{"formula": "Mg2Zn3Ti5O15", "sg": "Cc", "case": "temperature: 300 K", "xc": "ML-r²SCAN+U", "heat capacity weighted anharmonic linewidth percent of frequency": 3.12}
{"formula": "Ba4HfAsF15", "sg": "R-3m", "case": "temperature: 300 K", "xc": "ML-r2SCAN meta-GGA", "heat capacity weighted anharmonic linewidth percent of frequency": 7.29}
{"formula": "LiAlO2", "sg": "R-3m", "case": "temperature: 300 K", "xc": "ML-r2SCAN meta-GGA", "heat capacity weighted anharmonic linewidth percent of frequency": 1.54}
{"formula": "Cu2BeGeTeS3", "sg": "Cm", "case": "temperature: 300 K", "xc": "ML-r2SCAN meta-GGA", "heat capacity weighted anharmonic linewidth percent of frequency": 2.16}